Machine-learning estimates, not calculations

We ran ML-estimated r2SCAN+rVV10 on Zr(0001) [P63/mmc]/ZnWO4(110) [P2/c] (remark: this method failed a lab check: work of separation) and found that its work of interfacial separation is 3.6 J m-2.

When Ni3C(11-23) [R-3c]/ThNi2(0001) [P6/mmm] is calculated with ML-estimated r2SCAN+rVV10, the work of interfacial separation is 4.3 J m-2.

We ran ML-estimated r2SCAN+rVV10 on R-3m KErTe2(0001) on R-3m RbHoS2(11-20) and found that its work of interfacial separation is 0.36 J m-2.

When Co(100) [Fm-3m]/TaN(11-20) [P-6m2] is calculated with ML-estimated r2SCAN+rVV10, the work of interfacial separation is 3.97 J m-2.

We ran ML-estimated r2SCAN+rVV10 on Zr(0001) [P63/mmc]/ScTe(10-11) [P63/mmc] and found that its work of interfacial separation is 2.36 J m-2.

When P-3m1 Ni2In3(01-11) on Cmmm Ta5B6(010) is calculated with ML-estimated r2SCAN+rVV10, the work of interfacial separation is 3.09 J m-2.

We ran ML-estimated r2SCAN+rVV10 on Ag(110) [Fm-3m]/NdSe2(100) [P21/c] (remark: this method failed a lab check: work of separation) and found that its work of interfacial separation is 1.04 J m-2.

When Fe(100) [Im-3m]/PtGeSe(010) [Pca21] is calculated with ML-estimated r2SCAN+rVV10 (remark: this method failed a lab check: work of separation), the work of interfacial separation is 1.93 J m-2.

When TiAl3(112) [I4/mmm]/Sr2Si(001) [Pnma] is calculated with ML-estimated r2SCAN+rVV10 (remark: this method failed a lab check: work of separation), the work of interfacial separation is 1.41 J m-2.

When Ga(010) on TaN-ended TaN(10−11) (tungsten carbide structure) is calculated with ML-estimated r2SCAN+rVV10 (remark: this method has passed no lab check, and failed one on pairs that react), the work of separation (WoS) is 2.36 J m-2.

When P63/mmc BaNiO3(10-10) on F-43m GaSb(110) is calculated with ML-estimated r2SCAN+rVV10, the work of interfacial separation is 0.3 J m-2.

We ran ML-estimated r2SCAN+rVV10 on Pm-3m TiTc(111) on R-3m Sb2Te2Se(0001) (remark: this method failed a lab check: work of separation) and found that its work of interfacial separation is 2.53 J m-2.

We ran ML-estimated r2SCAN+rVV10 on Bi2Te2S(0001) [R-3m]/CuI(111)A [F-43m] and found that its work of interfacial separation is 0.38 J m-2.

When Zn(0001) [P63/mmc]/ScAl3C3(0001) [P63/mmc] is calculated with ML-estimated r2SCAN+rVV10 (remark: this method failed a lab check: work of separation), the work of interfacial separation is 1.88 J m-2.

When Pm-3m ZrRu(110) on Fm-3m Au(110) is calculated with ML-estimated r2SCAN+rVV10, the work of interfacial separation is 3.37 J m-2.

We ran ML-estimated r2SCAN+rVV10 on Ir3Ge7(110) [Im-3m]/TaS2(0001) [P63/mmc] and found that its work of interfacial separation is 1.13 J m-2.

We ran ML-estimated r2SCAN+rVV10 on FeNi3(111) [Pm-3m]/GaSb(110) [F-43m] (remark: this method failed a lab check: work of separation) and found that its work of interfacial separation is 2.17 J m-2.

We ran ML-estimated r2SCAN+rVV10 on Pm-3m TbZn(100) on P63/mmc InSe(0001) (remark: this method failed a lab check: work of separation) and found that its work of interfacial separation is 2.47 J m-2.

When IrSi(011) [Pnma]/Zr3Ge(100) [P42/n] is calculated with ML-estimated r2SCAN+rVV10, the work of interfacial separation is 4.31 J m-2.

When PtSe2(0001) [P-3m1]/Co(111) [Fm-3m] is calculated with ML-estimated r2SCAN+rVV10, the work of interfacial separation is 1.68 J m-2.

When Cd(0001) on SrO-terminated SrTiO3(001) is calculated with ML-estimated r2SCAN+rVV10 (remark: this method failed a lab check: a work of adhesion's change between two substrates), the work of separation (WoS) is 0.59 J m-2.

When LuTaO4(010) [P2/c]/SrWO4(112) [I41/a] is calculated with ML-estimated r2SCAN+rVV10, the work of interfacial separation is 1.08 J m-2.

We ran ML-estimated r2SCAN+rVV10 on Bi4Se3(0001) [R-3m]/SrTl(111) [Pm-3m] and found that its work of interfacial separation is 1.05 J m-2.

We ran ML-estimated r2SCAN+rVV10 on K2S(111) [Fm-3m]/InAs(100) [F-43m] and found that its work of interfacial separation is 0.54 J m-2.